Provenance: each value below was estimated by a machine-learned model emulating the named method, and none was calculated or measured. Some random noise has been added.

ML-r2SCAN puts the work of separation for X2 oxyorthosilicate-type Y2SiO5(-111) coated with Au(111), with 0.36 ML of S at the boundary (remark: not checked against measurements) at about 0.4 J/m2.
Applied to one S atom in place of a host Ge atom paired with substitutional S at nearest-neighbour distance in Ge (Fd-3m), ML-HSE06 gives the pair binding energy (energy of the isolated neutral defects minus that of the neutral pair) as about 2.3 eV.
Turning to the Fe_Si substitutional defect immediately neighbouring one Mg atom in place of a host Si atom in Si, the ML-HSE06 neutral-pair binding energy amounts to 1.2 eV.
If you need the pair binding energy for the first-neighbour pair formed by substitutional Na on the Mo site and a single Ti atom replacing Mo in monolayer MoSe2 (remark: all defects neutral), ML-HSE06 gives 1.1 eV.
Based on ML-r2SCAN, the interfacial work of separation for Ag(111) on corundum-type Al2O3(0001) with a sheet density of 7.3e14 H atoms per cm² where the two meet (remark: not checked against measurements) is estimated at about 0.1 J/m².
Modelling the nearest-neighbour pair of the H_O substitutional defect and the O interstitial in quartz-type GeO2 with ML-HSE06, one finds that the pair binding strength (energy by which the neutral pair lies below its separate neutral constituents) is 4.44 eV.
Based on ML-HSE06, the pair dissociation energy (energy needed to split the neutral pair into isolated neutral defects) for a defect pair in HfSiO4 (I41/amd) with the Pt interstitial next to an interstitial vanadium atom is estimated at about 1.6 eV.
The pairing energy (isolated neutral defects minus neutral pair, positive if bound) obtained with ML-HSE06 for In on the B sublattice directly beside an extra Mo atom between lattice sites in zinc-blende BAs is 0.3 eV.
The ML-HSE06 prediction for the neutral-interstitial binding energy of the defect in silicon made by adding an interstitial Cr atom to a monovacancy with one Se substituted in its first shell is 2.8 eV.
ML-r2SCAN+rVV10 predicts the interfacial work of separation for X1 oxyorthosilicate-type La2SiO5(100) covered first with 8.6 H atoms per square nanometre and then with Co(0001) (remark: this method failed a lab check: a work of adhesion's change between two substrates) to be 0.75 J/m².
The entry for the amorphous Lu2O3/Ge(001) heterointerface hosting substitutional N on the Ge site (remark: an idealized interface; a learned potential made the glass) records the ML-r2SCAN best-site segregation energy (interface minus semiconductor interior) as about -1.0 eV.
Within the ML-HSE06 approximation, the pairwise binding energy for monolayer MoTe2 with the Zr-on-Te substitution sitting right next to an added Fe atom on top of the layer (remark: all defects neutral) takes the value about 1.6 eV.
